ML-RPBE gives the (1 0 3) face of InTi₂O₂ [I4/mmm] a N adsorption energy (RPBE) of -1.27 eV.
an ML model of the study of adsorption in HSE06+D4 (starting from r2SCAN's structures) gives the (100) surface of NiTeSe [P213] a H* adsorption energy ΔE_ads (hybrid DFT, HSE06+D4) of 0.12 eV.